{"formula": "C2/m CuAl(10-1) on Pmc21 AlInN2(010) [wurtzite (10-10)]", "xc": "ML-r²SCAN+rVV10 with HSE06 band edges", "remark": "this method failed a lab check", "p-type Schottky barrier [eV]": 1.93}
{"formula": "Li4SeS4", "sg": "Pnma", "xc": "ML-r²SCAN", "frequency of the strongest IR mode [1/cm]": 317}
{"formula": "Al3 Cu2 Sr2", "sg": "C2/m, No. 12", "xc": "ML-r²SCAN", "intensity reflection coefficient at 450 nm [%]": 52.4}
{"formula": "Mg6 Si2 Sr1", "sg": "P4/mmm, No. 123", "xc": "ML-r²SCAN", "C_abs/V of a small sphere in water (400–700 nm) [μm²/μm³]": 11.9}
{"formula": "In2 Sb1 Te2", "sg": "P-3m1, No. 164", "xc": "ML-r²SCAN+rVV10", "minimum lattice thermal conductivity [W/(m·K)]": 0.292}
{"formula": "Al1 Ir1 Te1", "sg": "P21/c, No. 14", "xc": "ML-r²SCAN", "estimated minimum direct band gap [eV]": 0.73}
{"formula": "Sr3Co2Al3", "sg": "Cmcm", "case": "neutral Co vacancy, Co-rich", "xc": "ML-r²SCAN", "change in net magnetic moment [Bohr magnetons]": 1.36}
{"formula": "C2 Pb2 Zr3", "sg": "R-3m, No. 166", "xc": "ML-r²SCAN", "imaginary part of the interband dielectric function at 3 eV": 14.2}